Crystal	Space group	Theory	Result
Sr3CaS2O2	Imma	ML-DFT-HSE06	optical permittivity ε_opt 3.93
RbHoS₂	R3̄m	ML-r2SCAN and r2SCAN+rVV10	optical permittivity ε_opt 4.50
Na₄MgNb₂Cu₃Mo₃O₂₀	P2₁	ML-DFT-HSE06	optical permittivity ε_opt 3.69
In₃Mn₃ReSi₂O₉	R3m	ML-r2SCANh	optical permittivity ε_opt 5.23
Pb₂HgSe₃	Pnma	ML-DFT-r2SCAN	high-frequency dielectric constant ε_∞ (r2SCAN) 12.5
CaLaTaGeO₆	Pc	ML-r2SCAN+U and HSE06	optical permittivity ε_opt 4.58
AgGaSe₂	I4̄2d	ML-r2SCAN and r2SCAN+rVV10	optical permittivity ε_opt 7.80
CaZn3O4	Cmmm	ML-DFT-HSE06	optical permittivity ε_opt 4.12
Ba₃Y₂Ge₆SbN₁₁	P2₁/c	ML-DFT-HSE06	optical permittivity ε_opt 5.90
WMo₃Se₂S₆	P6̄m2	ML-r2SCAN and r2SCAN+rVV10	optical permittivity ε_opt 11.9
Cs₂SmF₅	Pnma	ML-DFT-HSE06	optical permittivity ε_opt 2.24
CsIn₃Sb₂Te₂	I4̄	ML-DFT-r2SCAN	high-frequency dielectric constant ε_∞ (r2SCAN) 10.1
La₂Hf₂O₅Se₂	I4/mmm	ML-DFT-r2SCAN	optical permittivity ε_opt 5.21
La₇EuGa₂Sb₂O₂₃	P1̄	ML-DFT-r2SCAN	optical permittivity ε_opt 4.65
RbMnP₃O₉	Pnma	ML-DFT-r2SCAN	optical permittivity ε_opt 2.45
NiTi₄O₉	C2	ML-DFT-r2SCAN	optical permittivity ε_opt 6.00
alpha-CoSO₄	-	ML-DFT-HSE06	optical permittivity ε_opt 2.92
Ba₂ZrOF₆	Pnc2	ML-DFT-HSE06	optical permittivity ε_opt 2.50
Ga₄Al₆BiSb₇As₂	P1	ML-r2SCANh	optical permittivity ε_opt 11.4
KHSeO₄	P1	ML-DFT-HSE06	optical permittivity ε_opt 2.29
Ca₃Al₆InAuS₁₄	P3̄m1	ML-DFT-HSE06	optical permittivity ε_opt 4.78
BiSbSeBr	R-3m	ML-r2SCAN and r2SCAN+rVV10	optical permittivity ε_opt 10.7
Na₂O	Pn3̄m	ML-DFT-r2SCAN	optical permittivity ε_opt 2.80
Y₄HfMg₃As₄SO₁₆	P1	ML-DFT-r2SCAN	optical permittivity ε_opt 4.05